# Approximate values from a learned model for possibly hypothetical materials (not first-principles results)

ML-DFT-r2SCAN run on Ti3Cu2As6TeO24 in R3 finished: hole density of states mass = 26 m_e
ML-DFT-r2SCAN run on Hg3Ac2O6 in C2/m finished: hole density of states mass = 5 m_e
ML-DFT-r2SCAN run on C26H18N4 in Imm2 finished: hole density of states mass = 7 m_e
ML-r2SCAN+U run on CoAgTeSe6 in Cc finished: hole density of states mass = 1.9 m_e
ML-r2SCAN+rVV10 run on Ba3AsN in P63/mmc finished: hole density of states mass = 0.5 m_e
ML-r2SCAN+rVV10 run on Rb4P2S6 in P21/c finished: hole density of states mass = 6 m_e
ML-r2SCAN+U run on NbTiO5 in C2/c finished: hole density of states mass = 4 m_e
ML-DFT-r2SCAN run on K3BS3 in P21/c finished: hole density of states mass = 6 m_e
ML-DFT-r2SCAN run on CuLiRb2H4 in Fddd finished: hole density of states mass = 6 m_e
ML-r2SCAN+U run on Co4MgBaO8 in I-4 finished: hole density of states mass = 7 m_e
ML-r2SCAN+rVV10 run on PaInNaCl6 in Amm2 finished: hole density of states mass = 20 m_e
ML-r2SCAN+rVV10 run on Rb2TlAgCl6 in R3 finished: hole density of states mass = 3.3 m_e